* SrNi₂As₃ (Cmcm): ML-r2SCAN meta-GGA bulk modulus under hydrostatic loading 65 GPa
* Ca₂PdTiO₆ (P2₁/c): ML-r2SCAN meta-GGA bulk modulus under hydrostatic loading 189 GPa
* Al5Ga (Cmmm): ML-r2SCAN meta-GGA bulk modulus under hydrostatic loading 84 GPa
* Fr₂CdSnSeS₃ (Cm): ML-r2SCAN+rVV10 bulk modulus under hydrostatic loading 23 GPa
* Ba₂GaHgS₅ (Cmc2₁): ML-r2SCAN+rVV10 bulk modulus under hydrostatic loading 41 GPa
* CsCr5Ge18Te12 (C2/m): ML-r2SCAN+rVV10 bulk modulus under hydrostatic loading 33 GPa
* Cu₈Sb (I4/mmm): ML-r2SCAN meta-GGA bulk modulus under hydrostatic loading 142 GPa
* La₄Ag₃Pd (Pmm2): ML-r2SCAN meta-GGA bulk modulus under hydrostatic loading 54 GPa
* Cr₂CdSiAg₄TeS₇ (P1̄): ML-r2SCAN+rVV10 bulk modulus under hydrostatic loading 48 GPa
* Gd(OH)Se (P2₁/m): ML-r2SCAN meta-GGA bulk modulus under hydrostatic loading 53 GPa
* Sr₂CrF₈ (C2/m): ML-r2SCAN+U bulk modulus under hydrostatic loading 54 GPa
* LaTiS2 (P-6m2): ML-r2SCAN meta-GGA bulk modulus under hydrostatic loading 99 GPa
* TaMnRuRh (F4̄3m): ML-r2SCAN meta-GGA bulk modulus under hydrostatic loading 234 GPa
* Ba₃Mg₂Sc₃Si₄Bi₆ (P6₃/mcm): ML-r2SCAN+rVV10 bulk modulus under hydrostatic loading 47 GPa
* Nb₂Te₃ (P3₁): ML-r2SCAN+rVV10 bulk modulus under hydrostatic loading 57 GPa
* CoGeMnSe₆ (P3̄1c): ML-r2SCAN+U bulk modulus under hydrostatic loading 44 GPa
* NaGe (Cmcm): ML-r2SCAN meta-GGA bulk modulus under hydrostatic loading 22 GPa
* LuAgP₂S₆ (P3̄1c): ML-r2SCAN+rVV10 bulk modulus under hydrostatic loading 24 GPa
* GaSi₂Sb (Pm): ML-r2SCAN+rVV10 bulk modulus under hydrostatic loading 64 GPa
* MnMgSb (P2₁/m): ML-r2SCAN meta-GGA bulk modulus under hydrostatic loading 50 GPa
* MoSe₃ (P2₁2₁2₁): ML-r2SCAN+rVV10 bulk modulus under hydrostatic loading 27 GPa
* Y₆Ni₂Ag (Immm): ML-r2SCAN meta-GGA bulk modulus under hydrostatic loading 57 GPa
* Sr5Al4 (C2/m): ML-r2SCAN meta-GGA bulk modulus under hydrostatic loading 25 GPa
* Hf₅AgSn₃ (P6₃/mcm): ML-r2SCAN meta-GGA bulk modulus under hydrostatic loading 124 GPa